Approximate values from a learned model for known or invented materials (not simulated directly).

monolayer ZrSe2 in contact with RuO2(110)
functional: ML-r²SCAN+rVV10 with HSE06 band edges
remark: this method failed a lab check
n-type Schottky barrier height: 0.57 eV

monolayer SnSe on Re(0001)
functional: ML-r²SCAN+rVV10 with HSE06 band edges
remark: this method failed a lab check
n-type Schottky barrier height: 0.73 eV

monolayer h-BN in contact with Pd(110)
functional: ML-r²SCAN+rVV10 with HSE06 band edges
remark: this method failed a lab check
n-type Schottky barrier height: 2.69 eV

monolayer HfS2 in contact with Zn(10-10)
functional: ML-r²SCAN+rVV10 with HSE06 band edges
remark: this method failed a lab check
n-type Schottky barrier height: 0.29 eV

monolayer MoSi2N4 on VTe2
functional: ML-r²SCAN+rVV10 with HSE06 band edges
remark: this method failed a lab check
n-type Schottky barrier height: 1.12 eV

monolayer ZrS2 in contact with PtTe
functional: ML-r²SCAN+rVV10 with HSE06 band edges
remark: this method failed a lab check
n-type Schottky barrier height: 0.29 eV

monolayer GaS in contact with Ta(110)
functional: ML-r²SCAN+rVV10 with HSE06 band edges
remark: this method failed a lab check
n-type Schottky barrier height: 1.61 eV

monolayer Bi2Se3 on Sc(0001)
functional: ML-r²SCAN+rVV10 with HSE06 band edges
remark: this method failed a lab check
n-type Schottky barrier height: -0.56 eV

monolayer GaS in contact with MoSi2(110)
functional: ML-r²SCAN+rVV10 with HSE06 band edges
remark: this method failed a lab check
n-type Schottky barrier height: 0.54 eV

monolayer SnS2 on RuAl(110)
functional: ML-r²SCAN+rVV10 with HSE06 band edges
remark: this method failed a lab check
n-type Schottky barrier height: 0.77 eV

monolayer WSi2N4 in contact with In(101)
functional: ML-r²SCAN+rVV10 with HSE06 band edges
remark: this method failed a lab check
n-type Schottky barrier height: 0.76 eV

monolayer SnSe2 in contact with Ag(110)
functional: ML-r²SCAN+rVV10 with HSE06 band edges
remark: this method failed a lab check
n-type Schottky barrier height: 0.02 eV

monolayer GeSe in contact with Au(111)
functional: ML-r²SCAN+rVV10 with HSE06 band edges
remark: this method failed a lab check
n-type Schottky barrier height: 1.18 eV

monolayer PdS2 in contact with Ir(110)
functional: ML-r²SCAN+rVV10 with HSE06 band edges
remark: this method failed a lab check
n-type Schottky barrier height: 0.84 eV

monolayer WSe2 in contact with Td-MoTe2
functional: ML-r²SCAN+rVV10 with HSE06 band edges
remark: this method failed a lab check
n-type Schottky barrier height: 1.21 eV

monolayer GaS in contact with Ca2N
functional: ML-r²SCAN+rVV10 with HSE06 band edges
remark: this method failed a lab check
n-type Schottky barrier height: 0.34 eV

monolayer MoTe2 in contact with In(101)
functional: ML-r²SCAN+rVV10 with HSE06 band edges
remark: this method failed a lab check
n-type Schottky barrier height: 0.36 eV

monolayer SnS in contact with Zn(0001)
functional: ML-r²SCAN+rVV10 with HSE06 band edges
remark: this method failed a lab check
n-type Schottky barrier height: 0.89 eV

monolayer arsenene in contact with Pb(111)
functional: ML-r²SCAN+rVV10 with HSE06 band edges
remark: this method failed a lab check
n-type Schottky barrier height: 0.59 eV

monolayer MoSSe (Se side down) in contact with Tl(10-10)
functional: ML-r²SCAN+rVV10 with HSE06 band edges
remark: this method failed a lab check
n-type Schottky barrier height: 0.49 eV

monolayer PdSe2 in contact with Ti3C2Cl2
functional: ML-r²SCAN+rVV10 with HSE06 band edges
remark: this method failed a lab check
n-type Schottky barrier height: 0.92 eV

monolayer h-BN on Td-WTe2
functional: ML-r²SCAN+rVV10 with HSE06 band edges
remark: this method failed a lab check
n-type Schottky barrier height: 3.49 eV

monolayer Bi2Te3 in contact with Ni(111)
functional: ML-r²SCAN+rVV10 with HSE06 band edges
remark: this method failed a lab check
n-type Schottky barrier height: -0.73 eV

monolayer phosphorene in contact with Fe(100)
functional: ML-r²SCAN+rVV10 with HSE06 band edges
remark: this method failed a lab check
n-type Schottky barrier height: 0.71 eV